# Neural-network predictions

We ran ML-r2SCAN+rVV10 on a-In0.92Si0.08O1.54 (remark: a learned potential made the glass) and found that its Young's modulus E is 105 GPa.

We ran ML-r2SCAN meta-GGA on amorphous Zn76Pb24 oxide (remark: a learned potential made the glass) and found that its DC dielectric constant is 15.2.